Output of a DFT surrogate for known or invented materials (not simulated directly)

With an ML model of the study of adsorption in HSE06 (starting from r²SCAN's structures), we obtain for Ni2GeS (110) in P-4, #81 a ΔE_ads(CO) at the HSE06 level of -1.05 eV.